Learned estimates of DFT results for possibly hypothetical materials.

With ML-r2SCAN+rVV10 with HSE06 band edges, we obtain for rhombohedral BaTiO<sub>3</sub>(11-20)/YPO<sub>4</sub>(100) a valence band discontinuity ΔE<sub>v</sub> (positive if higher in the film) of 0.7 eV.
With ML-r2SCAN+rVV10, we obtain for BaZnSnS4 [Ama2] an electron effective mass of 0.6 m₀.